Estimated by a model fitted to DFT

trigonal Ta2N (0001)/rhombohedral AgScO2 (0001) junction | ML-r²SCAN+rVV10 (remark: this method failed a lab check: work of separation) | work of separation: 2.58 J m-2
tetragonal MoSi2 (001)/tetragonal NbIr (110) junction | ML-r²SCAN+rVV10 | work of separation: 4.55 J m-2